Machine-learning estimates, not calculations

crystal  system  functional  pair binding energy for Nb_{Hf}× + Ta_{Hf}• -> (Nb_{Hf}-Ta_{Hf})• (energy cost of separating the pair) [eV]
baddeleyite-type hafnium oxide  substitutional niobium on the hafnium site next to substitutional tantalum on the hafnium site  surrogate hybrid DFT (HSE06)  0.06